crystal	symmetry	method	transverse sound velocity [km s⁻¹]
Fe4ThGe6	I-42m, tetragonal	ML-r2SCAN	3.17
C18H15NO5	Cc, monoclinic	ML-r2SCAN+rVV10	1.96
Sn3ZnMg12	P4/mmm, tetragonal	ML-r2SCAN	2.69
Zn2Ni2LuLi	Cmmm, orthorhombic	ML-r2SCAN	2.36